Surrogate-model predictions (not simulated directly)

Crystal  Method  Remark  Threshold voltage shift [V]
a-SiO$_2$/(Gd,La)O$_x$/a-HfO$_2$ (Gd:La = 75:25 in the interlayer)  ML-r2SCAN meta-GGA  a learned potential made the glass; this method failed a lab check; the HfO2 is largely crystalline  -0.506
a-SiO$_2$/(Ba,Sr)O$_x$/a-HfO$_2$ (Ba:Sr = 50:50 in the interlayer)  ML-r2SCAN meta-GGA  a learned potential made the glass; this method failed a lab check; the HfO2 is largely crystalline  -1.289
amorphous SiO2/HfO2 with an oxide layer of 75% Ga and 25% V  ML-r2SCAN meta-GGA  a learned potential made the glass; this method failed a lab check; the HfO2 is largely crystalline  0.076
a-SiO$_2$/(Na,Sm)O$_x$/a-HfO$_2$ (Na:Sm = 75:25 in the interlayer)  ML-r2SCAN meta-GGA  a learned potential made the glass; this method failed a lab check; the HfO2 is largely crystalline  -1.364
a-SiO$_2$/(Ga,Lu)O$_x$/a-HfO$_2$ (Ga:Lu = 50:50 in the interlayer)  ML-r2SCAN meta-GGA  a learned potential made the glass; this method failed a lab check; the HfO2 is largely crystalline  -0.078
a-SiO$_2$/(Tb,Pr)O$_x$/a-HfO$_2$ (Tb:Pr = 75:25 in the interlayer)  ML-r2SCAN meta-GGA  a learned potential made the glass; this method failed a lab check; the HfO2 is largely crystalline  -0.470
a-SiO$_2$/(In,Mo)O$_x$/a-HfO$_2$ (In:Mo = 75:25 in the interlayer)  ML-r2SCAN meta-GGA  a learned potential made the glass; this method failed a lab check; the HfO2 is largely crystalline  -0.157
amorphous SiO2/HfO2 with an oxide layer of 75% Sm and 25% Hg  ML-r2SCAN meta-GGA  a learned potential made the glass; this method failed a lab check; the HfO2 is largely crystalline  -0.720
amorphous SiO2/HfO2 with an oxide layer of 75% Sr and 25% P  ML-r2SCAN meta-GGA  a learned potential made the glass; this method failed a lab check; the HfO2 is largely crystalline  -0.944
a-SiO$_2$/(Ce,Sr)O$_x$/a-HfO$_2$ (Ce:Sr = 75:25 in the interlayer)  ML-r2SCAN meta-GGA  a learned potential made the glass; this method failed a lab check; the HfO2 is largely crystalline  -0.592
amorphous SiO2/HfO2 with an oxide layer of 50% Al and 50% Na  ML-r2SCAN meta-GGA  a learned potential made the glass; this method failed a lab check; the HfO2 is largely crystalline  -0.846
a-SiO$_2$/(Pr,Ge)O$_x$/a-HfO$_2$ (Pr:Ge = 75:25 in the interlayer)  ML-r2SCAN meta-GGA  a learned potential made the glass; this method failed a lab check; the HfO2 is largely crystalline  -0.486
amorphous SiO2/HfO2 with an oxide layer of Gd  ML-r2SCAN meta-GGA  a learned potential made the glass; this method failed a lab check; the HfO2 is largely crystalline  -0.446
amorphous SiO2/HfO2 with an oxide layer of 75% Ra and 25% Zr  ML-r2SCAN meta-GGA  a learned potential made the glass; this method failed a lab check; the HfO2 is largely crystalline  -0.923
amorphous SiO2/HfO2 with an oxide layer of Ag, at 3.6×10¹⁴ cations/cm²  ML-r2SCAN meta-GGA  a learned potential made the glass; this method failed a lab check; the HfO2 is largely crystalline  -0.945
a-SiO$_2$/(Dy,Yb)O$_x$/a-HfO$_2$ (Dy:Yb = 75:25 in the interlayer)  ML-r2SCAN meta-GGA  a learned potential made the glass; this method failed a lab check; the HfO2 is largely crystalline  -0.368